BL TaNiTe₂ by ML-r2SCAN+rVV10 (remark: this method failed a lab check) -> work of separation W_sep 0.372 J m-2
BL GePS by ML-r2SCAN+rVV10 (remark: this method failed a lab check) -> work of separation W_sep 0.254 J m-2
BL Bi₃Se₄ by ML-r2SCAN+rVV10 (remark: this method failed a lab check) -> work of separation W_sep 0.315 J m-2
BL SrBr₂O₄ by ML-r2SCAN+rVV10 (remark: this method failed a lab check) -> work of separation W_sep 0.370 J m-2
BL CaCl₂O₄ by ML-r2SCAN+rVV10 (remark: this method failed a lab check) -> work of separation W_sep 0.309 J m-2
BL Sb₂Te₂S by ML-r2SCAN+rVV10 (remark: this method failed a lab check) -> work of separation W_sep 0.308 J m-2
BL CrTaS₄ by ML-r2SCAN+rVV10 (remark: this method failed a lab check) -> work of separation W_sep 0.322 J m-2
BL Ca(OH)₂(H₂O) by ML-r2SCAN+rVV10 (remark: this method failed a lab check) -> work of separation W_sep 0.580 J m-2
BL TaTe₂ by ML-r2SCAN+rVV10 (remark: this method failed a lab check) -> work of separation W_sep 0.413 J m-2
BL CrPS₄ by ML-r2SCAN+rVV10 (remark: this method failed a lab check) -> work of separation W_sep 0.254 J m-2
BL Ta₂Se₃ by ML-r2SCAN+rVV10 (remark: this method failed a lab check) -> work of separation W_sep 0.356 J m-2
bilayer P2Ge2Se by ML-r2SCAN+rVV10 (remark: this method failed a lab check) -> work of separation W_sep 0.308 J m-2
BL La₂PBr₂ by ML-r2SCAN+rVV10 (remark: this method failed a lab check) -> work of separation W_sep 0.203 J m-2
bilayer TiSe₂ (space group 160) by ML-r2SCAN+rVV10 (remark: this method failed a lab check) -> work of separation W_sep 0.329 J m-2
BL ThTe₃ by ML-r2SCAN+rVV10 (remark: this method failed a lab check) -> work of separation W_sep 0.294 J m-2
BL MgBr₂ by ML-r2SCAN+rVV10 (remark: this method failed a lab check) -> work of separation W_sep 0.175 J m-2